These notes report only estimates from a machine-learned model of what the named methods would give, not calculations or measurements. Some random noise has been added.

The value we adopt for the surrogate HSE06 pair binding energy (energy of the isolated neutral defects minus that of the neutral pair) of the Ru-on-Si substitution paired with Sr on the Si sublattice at nearest-neighbour distance in silicon is about 2.1 eV.
For the neutral binding energy (referenced to the two isolated neutral defects, positive if pairing is favoured) of the first-neighbour pair formed by Ba on the W sublattice and the Ta_W substitutional defect in monolayer WS2, surrogate HSE06 yields 0.7 eV.
Note that the surrogate r2SCAN relaxed work of separation for the Ru(0001)-on-rock salt-type MgO(110) interface carrying 1.2e15 atoms/cm² of F (remark: not checked against measurements) is 1.5 J/m².
Method: surrogate HSE06; property: pairwise binding energy; structure: the N_i defect and Co occupying one Si site side by side in SiGe, ordered as zinc blende (the real alloy is random) (remark: all defects neutral); value: 1.35 eV.
Within the surrogate HSE06 approximation, the pair binding energy for the nearest-neighbour pair of Re on the Mo sublattice and Hf occupying one Mo site in bulk 2H-MoS2 (remark: all defects neutral) takes the value 0.2 eV.
If surrogate HSE06 is used for Ga at a site normally held by Ge and a single Na interstitial side by side in germanium, the resulting neutral-pair binding energy (positive when the pair is more stable than its separate neutral parts) is 1.3 eV.
